# Approximate values from a learned model for known or invented materials

| crystal | symmetry | case | method | remark | result |
|---|---|---|---|---|---|
| Co2C | Pnnm | (101) surface | ML-DFT (r2SCAN) | - | E_surf 1.90 J/m^2 |
| Al (100) contact to monolayer MoSSe (S side down) | - | - | ML-r2SCAN+rVV10 with HSE06 band edges | this method failed a lab check | n-type Schottky barrier height 0.39 eV |
| fcc gold | - | selenium dissolved at low concentration | ML-DFT (r2SCAN) | - | solution energy referenced to the solute's elemental chemical potential 1.04 eV |
| interface between TaNi2Ga and AlN (10-10) | - | - | ML-DFT (r2SCAN) | - | interfacial energy per unit area (γ_int) 2.13 J/m^2 |
| interface between WGe2 and 4H-SiC (000-1) | - | - | ML-r2SCAN with HSE06 band edges | this method failed a lab check | n-type Schottky barrier height 1.67 eV |
| Li2V3Se4 | P-3m1 | - | ML-DFT (r2SCAN) | - | total (electronic + ionic) dielectric constant 13.3 |
| sulvanite-type Cu3VSe4 (110) grown on cubic BaSnO3 (100) | - | - | ML-r2SCAN+rVV10 with HSE06 band edges | - | valence band offset of Cu3VSe4 with respect to BaSnO3 1.85 eV |
| GdPt5Al | R-3 | - | ML-DFT (r2SCAN) | - | predicted energy gap 0.00 eV |
| CaPd7Ge2 | I4/mmm | - | ML-DFT (r2SCAN) | - | predicted energy gap 0.00 eV |
| YNi2 | Pm | - | ML-DFT (r2SCAN) | - | electron-phonon resistivity at 300 K 41.6 μΩ·cm |
| amorphous Pd90Mg10 oxynitride with 11% N | - | - | an ML model of a learned potential | - | mass density (ρ) 4.33 g/cm^3 |
| Pt2GeO6 | Pnnm, no. 58 | - | ML-r2SCAN, quasi-harmonic to first order | - | r2SCAN-calculated average linear thermal expansivity at T = 300 K 4.6 ppm/K |
| interface of La0.5Bi0.5Al0.5Sc0.5O3 with KTa0.75Nb0.25O3 grown on BaSnO3(001) | - | - | an ML model of a dielectric-dependent hybrid + SOC | this method failed a lab check | valence band offset of La0.5Bi0.5Al0.5Sc0.5O3 with respect to KTa0.75Nb0.25O3 0.40 eV |
| interface of In0.9375Ga0.0625As0.75P0.25 with In0.8125Al0.1875As0.75P0.25 grown on GaSb(110) | - | - | ML-HSE06 + SOC | this method failed a lab check | conduction band offset of In0.8125Al0.1875As0.75P0.25 with respect to In0.9375Ga0.0625As0.75P0.25 0.18 eV |
| LaY3Mg60 | P4mm, no. 99 | - | ML-DFT (r2SCAN) | - | predicted energy gap 0.00 eV |
| amorphous boron-carbon-nitrogen (8 at.% B, 87 at.% C and 5 at.% N, density 2.388 g/cm³) | - | - | ML-r2SCAN+rVV10 | a learned potential made the glass | formation energy per atom 0.47 eV atom⁻¹ |
| yttrium oxysulphide | P-3m1, no. 164 | Pr-for-Y substitution, at the defect's most favorable μ limit | ML-r2SCAN with HSE06 band edges | further charges may be stable | formation energy for E_F in the middle of the band gap 0.23 eV |
| TiW6S14I12 | R-3m, no. 166 | - | ML-r2SCAN+D4 | - | shear modulus μ 8.6 GPa |
| Hg2ZnTe3 | Cc, no. 9 | - | ML-r2SCAN+rVV10 | without LO-TO splitting | highest-frequency Γ mode without LO–TO splitting 172 cm-1 |
| CsTaAg12Se4S5(001) slab | P4/nmm, no. 129 | from the bulk band edges | ML-r2SCAN+rVV10 | - | E_vac − E_VBM 2.87 eV |
| monoclinic CoGe (100) on hexagonal WC (10-10), coincidence cell 3 | - | - | ML-r2SCAN+rVV10 | this method failed a lab check | separation work 3.79 J/m^2 |
| a-Si24.3Sc12O58N5.7 | - | - | an ML model of a learned potential | - | mass density (ρ) 2.74 g/cm^3 |
| a-Al21.8Zr8.9Si6.3O63 | - | - | ML-r2SCAN+rVV10 | a learned potential made the glass | formation energy per atom -3.27 eV atom⁻¹ |
| Sr3Mn2AmO8 | Amm2, no. 38 | - | ML-r2SCAN+U | - | E_f -2.82 eV atom⁻¹ |